Crystal	Symmetry	System	Method	Remark	Result
Y$_2$O$_3$	C2/m, no. 12	N substitutional on O	ML-r2SCAN with HSE06 band edges	further charges may be stable	(0/−1) CTL above the VBM 2.0 eV
Pbcn V2C(110) on P2/c MgWO4(11-1)	-	-	ML-r2SCAN+rVV10 with HSE06 band edges	this method failed a lab check	n-type SBH 0.4 eV